These notes report only estimates from a machine-learned model of what the named methods would give, not calculations or measurements. Some random noise has been added.

We report the estimated r²SCAN impurity-modified work of separation for Au(111) on RuO2(110) with O at an areal density of 10.2 nm^-2 between them (remark: not checked against measurements) as about 0.3 J m⁻².
The estimated r²SCAN value of the best-site segregation energy for the Ru_i defect sitting between the Ru (hcp) film and the Ge(100) surface (remark: an idealized interface) is -2.89 eV.
Result for Pt(111) bonded to Pt-terminated PtCoO2(0001) with C at a dose of 2.1e14 cm^-2 in between (remark: this method has passed no lab check, and failed one on pairs that react), estimated r²SCAN+rVV10 level, work of adhesion (energy per area to part the interface into relaxed surfaces, leaving the impurity where the energy is lower): about 4.8 J m⁻².
Within the estimated HSE06 approximation, the interstitial trapping energy for S at an interstitial site added to a cluster of one Sb substituted next to a vacancy in germanium (remark: all defects neutral) takes the value 2.8 eV.
With the estimated HSE06 functional, the binding energy (positive if they attract) (between neutral defects) for a palladium interstitial next to a hydrogen interstitial in zincblende gallium monoarsenide (F-43m, No. 216) works out to 1.2 eV.
For a system consisting of the NiAl(110)/MgF2(110) interface after the addition of H at 3/4 monolayer coverage (remark: this method failed a lab check: a work of adhesion's change between two substrates), the estimated r²SCAN+rVV10 relaxed adhesion energy (work per area to split the interface, minimized over which surface keeps the impurity) is 0.5 J m⁻².
For a Cd-on-Zn substitution complexed with Ru at an interstitial site (Cd_Zn–Ru_i) in zinc blende ZnS, the estimated HSE06 binding energy (positive means attraction) for neutral defects is 0.9 eV.
Our estimated r²SCAN estimate of the relaxed separation work (lower of the values for leaving the impurity on the film or on the substrate) for Sr-terminated SrHfO3(101) covered first with F at an areal density of 9.0 nm^-2 and then with Mo(110) (remark: not checked against measurements) is 0.5 J m⁻².
Result for one F atom in an interstitial position at the Ge(110) face beneath a layer of HfSi2 (remark: an idealized interface), estimated r²SCAN level, dopant segregation energy: -1.8 eV.
